Estimated by a model fitted to DFT

2H-MoS2 (P63/mmc), Ag_Mo substitution paired with substitutional F on the S sublattice by surrogate HSE06 (remark: shallow levels aren't counted) -> transition level above valence band (-1/-2) 0.93 eV